## monoclinic HfTi4SnGe2O16(110) surface in P21/c
ML-r2SCAN+rVV10 results
ionization potential (IP): 8.00 eV

## CuMgV2O6 in P-1, (101) surface
ML-r2SCAN+U results
ionization potential (IP): 5.49 eV

## ZnGeAsP in Cc, (010) surface
ML-r²SCAN results
ionization potential (IP): 5.35 eV

## monoclinic CdV4O11(100) surface in C2/m
ML-r²SCAN results
ionization potential (IP): 8.67 eV